Estimates, from a fitted model

For each compound: ML-estimated bandgap [eV]; ML-estimated formation enthalpy [eV/atom]; ML-estimated Young's modulus [GPa]
Ce2.95La0.05Ag0.81SnS7 = 1.95 -1.76 75
Ba5.76Sr0.24Ho4B14O33 = 5.32 -3.14 80
Cs2AgBiBr0.8I5.2 = 1.97 -1.01 21
Cd0.1Mg0.5S0.5Se0.9 = 2.17 -0.85 64
Ge0.1Pb0.7Se0.9S0.3 = 0.98 -0.38 34
CsHf0.29W1.71O6 = 3.45 -2.43 100
Sm0.06Gd0.94Al3Pb2O8 = 4.26 -2.82 100
Li2CaSiS4 = 4.31 -1.57 60